Values estimated by a neural network for known or invented materials

Crystal, Theory, Remark, Formation energy [eV atom⁻¹]
amorphous Ge₀.₆₄Ta₀.₂₈Co₀.₀₈, ML-r²SCAN, a learned potential made the glass, 0.0